Predictions of a model fitted to DFT for materials that may not exist (not first-principles results)

When the junction between β-Al0.5In0.5GaO3 and β-(In0.125Ga0.875)2O3, pseudomorphic on β-Al0.5In0.25Ga1.25O3(−201) is calculated with an ML model of a dielectric-dependent hybrid+SOC (remark: this method failed a lab check), the conduction-band offset (second layer minus the first layer) is -0.17 eV.
When β-Al1.5Ga0.5O3/β-Ga2O3 on β-Ga2O3(010) is calculated with an ML model of a dielectric-dependent hybrid+SOC (remark: this method failed a lab check), the conduction-band offset (second layer minus the first layer) is -1.45 eV.
We ran an ML model of a dielectric-dependent hybrid+SOC on the junction between AgNbO3 and SrZrO3, pseudomorphic on BiAl0.75Sc0.25O3(001) (remark: this method failed a lab check) and found that its conduction-band offset (second layer minus the first layer) is 2.41 eV.
When the junction between PbZrO3 and PbSnO3, pseudomorphic on SrZrO3(001) is calculated with an ML model of a dielectric-dependent hybrid+SOC (remark: this method failed a lab check), the conduction-band offset (second layer minus the first layer) is -0.75 eV.
We ran an ML model of a dielectric-dependent hybrid+SOC on the junction between K0.5Na0.5NbO3 and NaNbO3, pseudomorphic on LSAT(001) (remark: this method failed a lab check) and found that its conduction-band offset (second layer minus the first layer) is 0.22 eV.
When the junction between β-AlIn0.25Ga0.75O3 and β-Al0.5In0.25Ga1.25O3, pseudomorphic on β-Al0.25In0.25Ga1.5O3(010) is calculated with an ML model of a dielectric-dependent hybrid+SOC (remark: this method failed a lab check), the conduction-band offset (second layer minus the first layer) is -0.38 eV.
When the junction between β-Al0.5In0.25Ga1.25O3 and β-Al1.5In0.25Ga0.25O3, pseudomorphic on β-In0.25Ga1.75O3(−201) is calculated with an ML model of a dielectric-dependent hybrid+SOC (remark: this method failed a lab check), the conduction-band offset (second layer minus the first layer) is 0.69 eV.
We ran an ML model of a dielectric-dependent hybrid+SOC on β-In0.25Ga1.75O3/β-AlIn0.5Ga0.5O3 on β-Al0.75Ga1.25O3(−201) (remark: this method failed a lab check) and found that its conduction-band offset (second layer minus the first layer) is 0.30 eV.
We ran an ML model of a dielectric-dependent hybrid+SOC on the junction between Ba0.5Pb0.5Hf0.25Ti0.75O3 and La0.5Y0.5ScO3, pseudomorphic on KTaO3(001) (remark: this method failed a lab check) and found that its conduction-band offset (second layer minus the first layer) is 2.94 eV.
When CaHf0.25Sn0.75O3/SrSnO3 on SrHf0.5Sn0.5O3(001) is calculated with an ML model of a dielectric-dependent hybrid+SOC (remark: this method failed a lab check), the conduction-band offset (second layer minus the first layer) is -1.14 eV.
When the junction between BaZrO3 and Sr0.5Pb0.5Zr0.25Hf0.75O3, pseudomorphic on KTa0.25Nb0.75O3(001) is calculated with an ML model of a dielectric-dependent hybrid+SOC (remark: this method failed a lab check), the conduction-band offset (second layer minus the first layer) is -0.17 eV.
We ran an ML model of a dielectric-dependent hybrid+SOC on Ba0.5Pb0.5Hf0.5Ti0.5O3/Ba0.5Sr0.5Zr0.75Sn0.25O3 on LaScO3(001) (remark: this method failed a lab check) and found that its conduction-band offset (second layer minus the first layer) is 1.45 eV.